EuGaTeO6 [P312] by ML-DFT (r2SCAN) => Debye temperature 448 K
V2Co3Ir3 [Pmmm] by ML-DFT (r2SCAN) => Debye temperature 464 K
MnAu3In2 [P-3m1] by ML-DFT (r2SCAN) => Debye temperature 140 K
MnCrFe4Cu2 [P4mm] by ML-DFT (r2SCAN) => Debye temperature 407 K
V3Mn4Au [Pmmm] by ML-DFT (r2SCAN) => Debye temperature 396 K
Mg2NiMnO4 [P4/mmm] by ML-r2SCAN+U => Debye temperature 738 K
AgZnF6 [P-31c] by ML-DFT (r2SCAN) => Debye temperature 329 K
Mg3MnRh4 [Cmmm] by ML-DFT (r2SCAN) => Debye temperature 422 K